Output of a DFT surrogate for materials that may not exist (not calculations).

- BaHg3HfN4 (Cm): ML-r2SCANh static dielectric constant κ 19.3